# Estimates from a network trained on simulations for real and hypothetical materials

Calculations on monoclinic La2ZnTe4 in C2 with ML-r²SCAN and r²SCAN+rVV10 yield a static dielectric constant of 19.2.
With ML-r²SCAN+rVV10, we obtain for monoclinic ZrCeCl7 in P2_1 an estimated energy band gap of 1.05 eV.
Calculations on orthorhombic BaKBr3 in Pnma with ML-DFT-r2SCAN yield a bulk modulus K of 17.1 GPa.
Calculations on orthorhombic AlMnTi in Amm2 with ML-DFT-r2SCAN yield a heat of formation of -0.31 eV atom⁻¹.